Estimates from a network trained on simulations for known or invented materials (not calculations):

According to ML-r²SCAN, a neutral O vacancy in Tl4RhTe3O14 (Pmna) (O-rich) has an E_f of 0.9 eV.
According to ML-r²SCAN, a neutral vacant Co site (Va_Co) in tetragonal Ru₄Co₃ (I4/mmm) (Co-rich) has an E_f of 1.8 eV.
At the ML-r²SCAN level, a neutral vacant Sr site (Va_Sr) in rhombohedral SrHg₂ (R3̄m) (Sr-rich) shows an E_f of 2.1 eV.
At the ML-r²SCAN level, a neutral Hf vacancy in CaHfO3 (Im-3) (Hf-rich) shows an E_f of 16.5 eV.
At the ML-r²SCAN+rVV10 level, a neutral vacant Os site (Va_Os) in monoclinic Os₃Sb₂S₄ (P2₁/c) (Os-rich) shows an E_f of 1.2 eV.
At the ML-r²SCAN level, a neutral vacant Ta site (Va_Ta) in hexagonal TlTaWMoSe₆ (P6̄) (Ta-rich) shows an E_f of 5.0 eV.
According to ML-r²SCAN, a neutral vacant S site (Va_S) in triclinic Ce₆CrSi₂S₁₄ (P1) (S-rich) has an E_f of 3.0 eV.
According to ML-r²SCAN, a neutral vacant Ni site (Va_Ni) in L12 Ni₃Au (Ni-rich) has an E_f of 0.9 eV.
According to ML-r²SCAN, a neutral vacant vanadium site (Va_V) in orthorhombic NbV₂C (C222₁) (V-rich) has an E_f of 3.5 eV.
According to ML-r²SCAN, a neutral vacant Ni site (Va_Ni) in orthorhombic Ni₂MoO₅ (Pna2₁) (Ni-rich) has an E_f of 3.5 eV.
At the ML-r²SCAN+U level, a neutral vacant O site (Va_O) in monoclinic Zr₅V₂O₁₀ (Cc) (O-rich) shows an E_f of 6.0 eV.
According to ML-r²SCAN, a neutral vacant Sb site (Va_Sb) in rhombohedral GeSb₂Se₄ (R3m) (Sb-rich) has an E_f of 0.1 eV.
At the ML-r²SCAN level, a neutral vacant Cd site (Va_Cd) in cubic CdRh₂Se₄ (Fd3̄m) (Cd-rich) shows an E_f of 2.3 eV.
According to ML-r²SCAN+U, a neutral vacant Fe site (Va_Fe) in monoclinic FeMn₂O₂(TaO₄)₂ (P2₁/c) (Fe-rich) has an E_f of 4.5 eV.
According to ML-r²SCAN, a neutral vacant W site (Va_W) in orthorhombic W₂SnRh₃ (Pmmm) (W-rich) has an E_f of 1.6 eV.
At the ML-r²SCAN level, a neutral O vacancy in Ba3P2O8 (R-3m) (O-rich) shows an E_f of 5.3 eV.
At the ML-r²SCAN+rVV10 level, a neutral Ga vacancy in InGaBi (P21/m) (Ga-rich) shows an E_f of 0.3 eV.
At the ML-r²SCAN level, a neutral vacant Sc site (Va_Sc) in orthorhombic ScCrSi₂ (Pbam) (Sc-rich) shows an E_f of 3.5 eV.
According to ML-r²SCAN, a neutral vacant O site (Va_O) in cubic Cu₆TiO₈ (Fm3̄m) (O-rich) has an E_f of 2.4 eV.
At the ML-r²SCAN level, a neutral vacant Si site (Va_Si) in tetragonal SrSi₁₁ (I4₁/amd) (Si-rich) shows an E_f of 1.3 eV.
At the ML-r²SCAN level, a neutral O vacancy in CaNb2O6 (Pbam) (O-rich) shows an E_f of 5.6 eV.
At the ML-r²SCAN level, a neutral vacant C site (Va_C) in calcium-intercalated graphite (CaC₆) (C-rich) shows an E_f of 2.3 eV.
According to ML-r²SCAN, a neutral vacant O site (Va_O) in rhombohedral Sc₃AsO₆ (R3̄) (O-rich) has an E_f of 4.7 eV.
At the ML-r²SCAN level, a neutral vacant C site (Va_C) in orthorhombic ScTi₅C₃ (Imma) (C-rich) shows an E_f of 2.9 eV.